Machine-learning estimates for real and hypothetical materials.

We ran ML-r2SCAN+rVV10 with HSE06 band edges on a Nb (110)/Zr2N2S (0001) Schottky contact (remark: this method failed a lab check) and found that its Schottky barrier Φn is -0.21 eV. We ran ML-r2SCAN+rVV10 with HSE06 band edges on a Hf3AlN (001)/WSe2 (0001) Schottky contact (remark: this method failed a lab check) and found that its Schottky barrier Φn is 0.48 eV. When a SmRh (100)/GdNbO4 (010) Schottky contact is calculated with ML-r2SCAN+rVV10 with HSE06 band edges (remark: this method failed a lab check; 4f levels left out), the Schottky barrier Φn is 0.73 eV. We ran ML-r2SCAN+rVV10 with HSE06 band edges on a Pb (100)/AlP (110) Schottky contact (remark: this method failed a lab check) and found that its Schottky barrier Φn is 0.87 eV. When a Ni3N (0001)/CaZnF4 (101) Schottky contact, lattice match 2 is calculated with ML-r2SCAN+rVV10 with HSE06 band edges (remark: this method failed a lab check), the Schottky barrier Φn is 2.72 eV. When R-3m Ti8C5(01-12) on R3m BaTiO3(11-20) is calculated with ML-r2SCAN+rVV10 with HSE06 band edges (remark: this method failed a lab check), the Schottky barrier Φn is 0.21 eV. When a ScPd3 (100)/ScNiBi (110) Schottky contact is calculated with ML-r2SCAN+rVV10 with HSE06 band edges (remark: this method failed a lab check), the Schottky barrier Φn is 0.28 eV. When a LaTe (100)/CaNb2O4 (010) Schottky contact is calculated with ML-r2SCAN+rVV10 with HSE06 band edges (remark: this method failed a lab check), the Schottky barrier Φn is 1.96 eV. When a Hf3AlN (001)/TbAsO4 (100) Schottky contact is calculated with ML-r2SCAN+rVV10 with HSE06 band edges (remark: this method failed a lab check; 4f levels left out), the Schottky barrier Φn is 1.00 eV. We ran ML-r2SCAN+rVV10 with HSE06 band edges on a CoSi2 (111)/Zn2V2O7 (021) Schottky contact (remark: this method failed a lab check) and found that its Schottky barrier Φn is 0.35 eV. We ran ML-r2SCAN+rVV10 with HSE06 band edges on Fd-3m PrPt2(100) on P-62m CaP(10-10) (remark: this method failed a lab check; 4f levels left out) and found that its Schottky barrier Φn is 0.45 eV. When a MoC (10-10)/YInO3 (10-10) Schottky contact is calculated with ML-r2SCAN+rVV10 with HSE06 band edges (remark: this method failed a lab check), the Schottky barrier Φn is 0.53 eV. We ran ML-r2SCAN+rVV10 with HSE06 band edges on a PdCoO2 (01-12)/Ca3VN3 (010) Schottky contact (remark: this method failed a lab check) and found that its Schottky barrier Φn is 1.42 eV. When a NiSb2 (010)/TlInTe2 (100) Schottky contact is calculated with ML-r2SCAN+rVV10 with HSE06 band edges (remark: this method failed a lab check), the Schottky barrier Φn is 0.20 eV. We ran ML-r2SCAN+rVV10 with HSE06 band edges on an Ag2F (10-10)/CaSc2O4 (100) Schottky contact (remark: this method failed a lab check) and found that its Schottky barrier Φn is 3.42 eV. We ran ML-r2SCAN+rVV10 with HSE06 band edges on a TiAl (001)/KZnF3 (110) Schottky contact (remark: this method failed a lab check) and found that its Schottky barrier Φn is 1.60 eV. When Pnma Co2Si(100) on I4/mmm Sr2TiO4(001) is calculated with ML-r2SCAN+rVV10 with HSE06 band edges (remark: this method failed a lab check), the Schottky barrier Φn is 0.36 eV. When a bcc W (110)/trigonal GeO2 (10-10) Schottky contact, lattice match 4 is calculated with ML-r2SCAN+rVV10 with HSE06 band edges (remark: this method failed a lab check), the Schottky barrier Φn is 1.04 eV. When Fm-3m Al(100) on Fd-3m CoAl2O4(100), fit 2 is calculated with ML-r2SCAN+rVV10 with HSE06 band edges (remark: this method failed a lab check), the Schottky barrier Φn is 2.45 eV. When P6/mmm YGa2(10-11) on Pmn21 AgCd2GaS4(100) is calculated with ML-r2SCAN+rVV10 with HSE06 band edges (remark: this method failed a lab check), the Schottky barrier Φn is 0.29 eV. We ran ML-r2SCAN+rVV10 with HSE06 band edges on Cmcm ZrSi2(010) on P41212 SiO2(101) (remark: this method failed a lab check) and found that its Schottky barrier Φn is 2.70 eV. When a FeNi3 (110)/LaLuO3 (100) Schottky contact is calculated with ML-r2SCAN+rVV10 with HSE06 band edges (remark: this method failed a lab check), the Schottky barrier Φn is 3.01 eV. When a NbTe4 (100)/BiFeO3 (11-20) Schottky contact is calculated with ML-r2SCAN+rVV10 with HSE06 band edges (remark: this method failed a lab check), the Schottky barrier Φn is 1.15 eV. We ran ML-r2SCAN+rVV10 with HSE06 band edges on P63/m Nb3Te4(10-10) on P31c Si3N4(10-10) (remark: this method failed a lab check) and found that its Schottky barrier Φn is 3.99 eV.